Machine-learning estimates, not calculations

rutile GeO2, complex of silicon replacing an oxygen atom and yttrium replacing a germanium atom; surrogate HSE06; binding energy (positive if they attract) (Si_O(-1) + Y_Ge(-1) → Si_O–Y_Ge(-2)) -0.58 eV